1. amorphous W77Al20Fe3: ML-DFT-r2SCAN (remark: a learned potential made the glass) density 15.62 g/cm^3
2. Ag<sub>2</sub>ZnGeTeSe<sub>3</sub> (Cm), vacancy on the tellurium sublattice, under the most favorable growth conditions for the defect: ML-r2SCAN+rVV10 with HSE06 band edges (remark: further charges may be stable) defect formation energy with E<sub>F</sub> halfway between the VBM and CBM 1.49 eV
3. PtTeO<sub>4</sub> (P2<sub>1</sub>/c): ML-r2SCAN+U CBM effective mass 0.71 m_0
4. titanium nitride (100) contact to 1L molybdenum disulfide: ML-r2SCAN+rVV10 rigid work of separation 0.78 J m-2
5. HfNbC<sub>2</sub> (R-3m), (10-14) face: an ML model of the study of adsorption in HSE06+D4 (starting from r2SCAN's structures) HSE06-D4 E<sub>ad</sub> of S -1.12 eV
6. CoW<sub>2</sub>Cr (Pmma), (012) face: ML-DFT-r2SCAN work function φ 4.41 eV
7. lithium(110) bonded to calcium molybdate (001): ML-r2SCAN+rVV10 (remark: this method failed a lab check) work of separation W<sub>sep</sub> 1.29 J m-2
8. C<sub>15</sub>H<sub>24</sub>CrN<sub>3</sub> (R3): ML-r2SCAN+rVV10 CBM effective mass 17.0 m_0
9. amorphous Ta44S43Al13 oxide: an ML model of a learned potential density 4.54 g/cm^3
10. β-AlIn<sub>x</sub>Ga<sub>1−x</sub>O<sub>3</sub> (x = 0.25)–β-Al<sub>1.5</sub>In<sub>0.25</sub>Ga<sub>0.25</sub>O<sub>3</sub> heterointerface grown on β-Al<sub>0.25</sub>Ga<sub>1.75</sub>O<sub>3</sub>(010): an ML model of a dielectric-dependent hybrid+SOC (remark: this method failed a lab check) VBO (first layer − the second layer) 0.12 eV
11. amorphous Zn<sub>0.54</sub>La<sub>0.33</sub>In<sub>0.13</sub>O<sub>1.23</sub>: ML-DFT-r2SCAN (remark: a learned potential made the glass) static dielectric constant ε<sub>0</sub> 18.1
12. Ce<sub>3</sub>RuSn<sub>6</sub> (Cmcm), (131) face: ML-DFT-r2SCAN work function φ 3.79 eV